Estimated by a model fitted to DFT

Crystal	Functional	Remark	Work of separation W<sub>sep</sub> [J/m^2]
Pm-3m Ti3InN(100) on F-43m BP(110)	ML-r2SCAN+rVV10	this method failed a lab check: work of separation	2.8
CuS<sub>2</sub>(100) grown on BaMgF<sub>4</sub>(010)	ML-r2SCAN+rVV10	this method failed a lab check: work of separation	0.3